Ca8Ta16O31 (R3m) by ML-r²SCAN (remark: without LO-TO splitting) -> highest-frequency Γ mode without LO–TO splitting 735 cm^-1
C4H4F3LiO6S (P21/c) by ML-r²SCAN (remark: without LO-TO splitting) -> highest-frequency Γ mode without LO–TO splitting 3046 cm^-1
ordered Cs0.25Rb0.75C2I3N2 (Ibca, #73) by ML-r²SCAN (remark: without LO-TO splitting) -> highest-frequency Γ mode without LO–TO splitting 1937 cm^-1
Cd2Ru3O8 (C2/m, #12) by ML-r2SCAN+U (remark: without LO-TO splitting) -> highest-frequency Γ mode without LO–TO splitting 671 cm^-1
ZrSnS (P4/nmm, #129) by ML-r²SCAN (remark: without LO-TO splitting) -> highest-frequency Γ mode without LO–TO splitting 297 cm^-1
Na3MoO5 (P4/nmm, #129) by ML-r2SCAN+U (remark: without LO-TO splitting) -> highest-frequency Γ mode without LO–TO splitting 981 cm^-1
Ra3Al3N5 (C2/c, #15) by ML-r²SCAN (remark: without LO-TO splitting) -> highest-frequency Γ mode without LO–TO splitting 755 cm^-1
Sr(PI6)2 (P-4m2, #115) by ML-r2SCAN+rVV10 (remark: without LO-TO splitting) -> highest-frequency Γ mode without LO–TO splitting 328 cm^-1
Mn6FeRh (P4/mmm, #123) by ML-r²SCAN (remark: without LO-TO splitting) -> highest-frequency Γ mode without LO–TO splitting 281 cm^-1
CdBeSi2N4 (C2, #5) by ML-r²SCAN (remark: without LO-TO splitting) -> highest-frequency Γ mode without LO–TO splitting 930 cm^-1
HfZrGaFeO6 (Fdd2, #43) by ML-r²SCAN (remark: without LO-TO splitting) -> highest-frequency Γ mode without LO–TO splitting 743 cm^-1
CaNb2O4 (Pbcm) by ML-r²SCAN (remark: without LO-TO splitting) -> highest-frequency Γ mode without LO–TO splitting 707 cm^-1
Li2CdSiO4 (Pnma, #62) by ML-r²SCAN (remark: without LO-TO splitting) -> highest-frequency Γ mode without LO–TO splitting 954 cm^-1
MnGe2Te4 (C2/m, #12) by ML-r2SCAN+rVV10 (remark: without LO-TO splitting) -> highest-frequency Γ mode without LO–TO splitting 205 cm^-1
AgHg3InO5 (P21, #4) by ML-r²SCAN (remark: without LO-TO splitting) -> highest-frequency Γ mode without LO–TO splitting 643 cm^-1
Ag2HgSnSe2S2 (P-1) by ML-r2SCAN+rVV10 (remark: without LO-TO splitting) -> highest-frequency Γ mode without LO–TO splitting 337 cm^-1
SbAsSeS2 (P21/c, #14) by ML-r2SCAN+rVV10 (remark: without LO-TO splitting) -> highest-frequency Γ mode without LO–TO splitting 354 cm^-1
Ce2OCl3 (C2/m, #12) by ML-r2SCAN+U (remark: without LO-TO splitting) -> highest-frequency Γ mode without LO–TO splitting 400 cm^-1
B6MgO4(PO4)4 (P-1, #2) by ML-HSE06 (remark: without LO-TO splitting) -> highest-frequency Γ mode without LO–TO splitting 1514 cm^-1
Al10NiPdRh6O2 (Pmmm, #47) by ML-r²SCAN (remark: without LO-TO splitting) -> highest-frequency Γ mode without LO–TO splitting 529 cm^-1
NaTlRe2O8 (I-4, #82) by ML-r²SCAN (remark: without LO-TO splitting) -> highest-frequency Γ mode without LO–TO splitting 978 cm^-1
KPb5AlO12 (C2/m) by ML-r²SCAN (remark: without LO-TO splitting) -> highest-frequency Γ mode without LO–TO splitting 653 cm^-1
NaLu(SO4)2 (I-4, #82) by ML-r²SCAN (remark: without LO-TO splitting) -> highest-frequency Γ mode without LO–TO splitting 1139 cm^-1
Al2Mo2I4O13 (C2/c, #15) by ML-r2SCAN+U (remark: without LO-TO splitting) -> highest-frequency Γ mode without LO–TO splitting 914 cm^-1